YCo3Pd2 (P6/mmm); ML-r²SCAN; Drude plasma energy ħΩ_p 4.28 eV
AgAl3 (Pmmn); ML-r²SCAN, from the Fermi surface; average plasma frequency ωp 8.06 eV
LaMg4Ga2 (Cmmm); ML-r²SCAN; Drude plasma energy ħΩ_p 4.90 eV
Y7NiS5 (Cmcm); ML-r²SCAN; Drude plasma energy ħΩ_p 2.53 eV
La4CuNi7Sb6P2 (P-4m2); ML-r²SCAN; Drude plasma energy ħΩ_p 3.38 eV
Ta15Fe6Ge4Sb5 (P4/mmm); ML-r²SCAN; Drude plasma energy ħΩ_p 2.00 eV
Y2Tl2Mg7 (C2/m); ML-r²SCAN; Drude plasma energy ħΩ_p 3.50 eV
LaSrAuSn3 (P21/m); ML-r²SCAN; Drude plasma energy ħΩ_p 2.49 eV
Y2Mn2Co4Sb5 (P2/m); ML-r²SCAN; Drude plasma energy ħΩ_p 2.26 eV
Nb3Ru3Pd2 (Pmmm); ML-r²SCAN; Drude plasma energy ħΩ_p 4.46 eV
Zr4AlGe7 (I-4m2); ML-r²SCAN; Drude plasma energy ħΩ_p 2.67 eV
Sc5Zr5Ga6 (Amm2); ML-r²SCAN; Drude plasma energy ħΩ_p 1.68 eV
Mg6ZrZn (P422); ML-r²SCAN; Drude plasma energy ħΩ_p 3.58 eV
Ti6GeBi4Pd8Rh (C2); ML-r²SCAN; Drude plasma frequency calculated with r2SCAN 1.77 eV
La2Pt8Sb (Amm2); ML-r²SCAN; Drude plasma energy ħΩ_p 3.27 eV
Sr2Pd3ZnAl4 (P-4m2); ML-r²SCAN; Drude plasma energy ħΩ_p 4.97 eV